At the ML-r2SCAN+D4 level, the (20-1) AsSe2 surface [C2/m, no. 12] shows an ionization potential of 5.2 eV.

According to ML-DFT (r2SCAN), the (110) NaNiO2 surface [I-42d, no. 122] has an ionization potential of 4.6 eV.

According to ML-DFT (r2SCAN), the (110) Hf3N4 surface [Pbam, no. 55] has an ionization potential of 5.1 eV.

At the ML-DFT (r2SCAN) level, the (101) surface of HfSi2N4 [Pnma] shows an ionization potential of 5.6 eV.

At the ML-DFT (r2SCAN) level, the (010) NaMgScTeSe2 surface [Imm2, no. 44] shows an ionization potential of 4.6 eV.

At the ML-DFT (r2SCAN) level, the (10-1) facet of BaVO2(AsO4) [P21/c, no. 14] shows an ionization potential of 7.1 eV.

At the ML-r2SCAN+rVV10 level, the (001) InSnS2 surface [Pnma, no. 62] shows an ionization potential of 5.5 eV.

According to ML-DFT (r2SCAN), the (100) Ni2P2O7 surface [C2/m, no. 12] has an ionization potential of 7.6 eV.

According to ML-DFT (r2SCAN), the (10-10) RbTaTeO6 surface [P-31c, no. 163] has an ionization potential of 6.3 eV.

At the ML-DFT (r2SCAN) level, the (011) SnTiO4 surface [P21/c, no. 14] shows an ionization potential of 8.0 eV.

According to ML-DFT (r2SCAN), the (100) Al(OH)3 surface [P21/c, no. 14] has an ionization potential of 6.5 eV.

According to ML-DFT (r2SCAN), the (01-11) Lu2O2S surface [P-3m1, no. 164] has an ionization potential of 5.4 eV.